Predictions of a model fitted to DFT for materials that may not exist (not first-principles results):

At the ML-r²SCAN+rVV10 level, Pb (111) in contact with N-terminated Ta<sub>2</sub>N (0001) (ε-Fe2N structure) (remark: this method failed a lab check) shows an interfacial cleavage energy of 0.81 J/m2.
According to ML-r²SCAN+rVV10, Ca (001) in contact with MoN (10−10) (δ-MoN structure) (remark: this method failed a lab check) has an interfacial cleavage energy of 2.06 J/m2.
At the ML-r²SCAN+rVV10 level, Ta (110) in contact with MoC (10−11) (tungsten carbide structure) (remark: this method failed a lab check) shows an interfacial cleavage energy of 4.72 J/m2.
At the ML-r²SCAN+rVV10 level, Cu (001) in contact with BaSO<sub>4</sub> (100) (baryte structure) (remark: this method failed a lab check) shows an interfacial cleavage energy of 0.52 J/m2.
According to ML-r²SCAN+rVV10, Na (110) in contact with TiO<sub>2</sub> (101) (rutile structure) (remark: this method failed a lab check) has an interfacial cleavage energy of 1.19 J/m2.
According to ML-r²SCAN+rVV10, Cu (001) in contact with NaF (001) (rock salt structure) (remark: this method failed a lab check) has an interfacial cleavage energy of 0.38 J/m2.
According to ML-r²SCAN+rVV10, Be(0001) on Si3N4(10−10) (α-silicon nitride structure) (remark: this method failed a lab check) has an interfacial cleavage energy of 2.18 J/m2.
According to ML-r²SCAN+rVV10, Ti(0001) on ZrO2(−111) (baddeleyite structure) (remark: this method failed a lab check) has an interfacial cleavage energy of 2.72 J/m2.
At the ML-r²SCAN+rVV10 level, Ba (110) in contact with Pd<sub>2</sub>Si (0001) (Fe2P structure) (remark: this method failed a lab check) shows an interfacial cleavage energy of 2.10 J/m2.
According to ML-r²SCAN+rVV10, Tl (0001) in contact with Sr-terminated SrHfO<sub>3</sub> (010) (orthorhombic perovskite structure) (remark: this method failed a lab check) has an interfacial cleavage energy of 0.57 J/m2.
At the ML-r²SCAN+rVV10 level, Sn (100) in contact with SnO (001) (litharge structure) (remark: this method failed a lab check) shows an interfacial cleavage energy of 0.41 J/m2.
According to ML-r²SCAN+rVV10, In (101) in contact with HfN (110) (rock salt structure) (remark: this method failed a lab check) has an interfacial cleavage energy of 2.25 J/m2.
At the ML-r²SCAN+rVV10 level, Al<sub>3</sub>Sc (111) in contact with S-terminated Ti<sub>2</sub>SC (0001) (211 MAX structure) (remark: this method failed a lab check) shows an interfacial cleavage energy of 1.92 J/m2.
At the ML-r²SCAN+rVV10 level, Ag (111) in contact with Nb<sub>2</sub>C (0001) (anti-CdI2 structure) (remark: this method failed a lab check) shows an interfacial cleavage energy of 3.21 J/m2.
At the ML-r²SCAN+rVV10 level, CoAl (110) in contact with LaScO<sub>3</sub> (100) (orthorhombic perovskite structure) (remark: this method failed a lab check) shows an interfacial cleavage energy of 1.54 J/m2.
According to ML-r²SCAN+rVV10, Ce (001) in contact with Li<sub>2</sub>O (111) (antifluorite structure) (remark: this method failed a lab check) has an interfacial cleavage energy of 0.62 J/m2.
At the ML-r²SCAN+rVV10 level, Fe (110) in contact with TiSi<sub>2</sub> (111) (C49 structure) (remark: this method failed a lab check) shows an interfacial cleavage energy of 3.77 J/m2.
According to ML-r²SCAN+rVV10, Nb (110) in contact with CaMoO<sub>4</sub> (001) (scheelite structure) (remark: this method failed a lab check) has an interfacial cleavage energy of 2.19 J/m2.
At the ML-r²SCAN+rVV10 level, Fe (110) in contact with PbO (001) (litharge structure) (remark: this method failed a lab check) shows an interfacial cleavage energy of 0.98 J/m2.
At the ML-r²SCAN+rVV10 level, Rh (111) in contact with Sr-terminated SrMoO<sub>3</sub> (001) (cubic perovskite structure) (remark: this method failed a lab check) shows an interfacial cleavage energy of 1.61 J/m2.
At the ML-r²SCAN+rVV10 level, Ni(111) on ZrSi2(001) (C49 structure) (remark: this method failed a lab check) shows an interfacial cleavage energy of 4.05 J/m2.
At the ML-r²SCAN+rVV10 level, Ga (010) in contact with LiYF<sub>4</sub> (101) (scheelite structure) (remark: this method failed a lab check) shows an interfacial cleavage energy of 0.32 J/m2.
According to ML-r²SCAN+rVV10, Fe (110) in contact with TiAl-terminated Ti<sub>3</sub>AlN (001) (antiperovskite structure) (remark: this method failed a lab check) has an interfacial cleavage energy of 3.67 J/m2.
At the ML-r²SCAN+rVV10 level, Os(0001) on Li2SiO3(100) (lithium metasilicate structure) (remark: this method failed a lab check) shows an interfacial cleavage energy of 0.57 J/m2.